Estimates, from a fitted model

# ML-estimated bandgap [eV]
KS12V3Zn4 (Pccn, no. 56), 1.6
Ba3P2, 1.1
Ag3PtS2, 0.8
K3S8Sb2Sm, 2.1
Ga12Si2TaTe22, 0.9
Cd4KNd9Se18, 1.9
Na5Bi2P3O13, 3.9
K0.9Cs0.1PPbS4, 2.6
DyIO2Sr, 4.7
KLi0.7Na0.3SO4, 7.7
Zn1.57Cd1.43P2, 1.0
SrHf0.01Ti0.99O3, 3.2
Mg0.29Be2.71P2, 1.7
BaSb2Ge4S6, 1.9
CsTaS3, 1.2
Sr1.25Cd0.75RuSe4, 0.78
Li0.5GePb1.75SO3, 2.8
Ba2SiSe2S2, 3.4
HfRb4Te4, 2.4
Pb0.78Sr0.22Se, 0.73
KZn2BCl0.12Br1.88O3, 6.0
BiCa2O11P3, 4.4
P0.1V0.9O2, 1.1
BaTeMo1.95W0.05O9, 3.1
FeP3.8As0.2, 0.27
Sn0.05TePb0.95, 0.25
P4/ncc Cs3BeH5, 4.2
AlP0.8N0.2, 2.0
CaMg1.54Zn0.46N2, 2.9
Pr1.6Fe0.4O3, 2.5
KLa3Se7Sn, 2.0
CsSnCl1.8Br1.2, 2.3